{"formula": "Al7ZnNi4Pd19", "sg": "P-6m2, #187", "xc": "ML-r2SCAN", "lowest plasmon energy [eV]": 14}
{"formula": "MgInSrCl6", "sg": "C2", "xc": "ML-r2SCAN+U+rVV10", "valence-band density-of-states effective mass [m_e]": 9}
{"formula": "BaSrCa4B4Rh14", "sg": "R-3m", "xc": "ML-r2SCAN", "N(EF) [per eV per atom]": 0.7}
{"formula": "Zr3Co5Bi2O15", "sg": "P4bm, #100", "xc": "ML-r2SCAN+U and HSE06", "strongest IR peak position [cm⁻¹]": 402}